Machine-learning estimates:

## TbLuS3 (I41md)
ML-r2SCAN meta-GGA results
shear sound velocity: 2.38 km/s

## CuMg(SO4)2 (C2/m)
ML-r2SCAN shifted to the HSE06 gap results
double refraction at long wavelengths: 0.084

## LaLu3S6 (P21/m)
ML-r2SCAN meta-GGA results
bandgap pressure coefficient α_P: -39 meV/GPa

## RuWTc2 (Fm-3m)
ML-r2SCAN meta-GGA results
max. atomic moment: 0.56 Bohr magnetons

## VPd2 on N-terminated diamond(001)
ML-r2SCAN with HSE06 band edges results
remark: this method failed a lab check
p-type barrier height: 2.06 eV

## CrCu2Zn9 (I41/amd)
ML-r2SCAN meta-GGA results
lowest unscreened intraband plasma energy over electric-field directions: 4.11 eV

## SrRu2Ga2C (P4/mmm)
ML-r2SCAN meta-GGA results
remark: probably metallic, and in good metals electrons carry most of the heat
minimum lattice thermal conductivity: 1.13 W/mK

## C3H11Br3MgOSn (P21/c)
ML-HSE06 hybrid DFT results
estimated band gap including spin-orbit coupling: 4.03 eV

## Sr3ScSb3 (Cc)
ML-r2SCAN+rVV10 shifted to the HSE06 gap results
estimated onset–gap separation (E_onset − E_gap): 0.216 eV

## Co2AsP3 (P21)
ML-r2SCAN+rVV10 results
bandgap pressure coefficient α_P: 0 meV/GPa

## Ca2PmTa5SnMo3 (Amm2)
ML-r2SCAN meta-GGA results
wavelength of the dip in R(λ): 513 nm

## Mg3(PO4)2 (tribasic magnesium phosphate) (P21/c), (2 0 -1) surface plane
ML-r2SCAN+U results
E − E_VBM of occupied surface states: 0.82 eV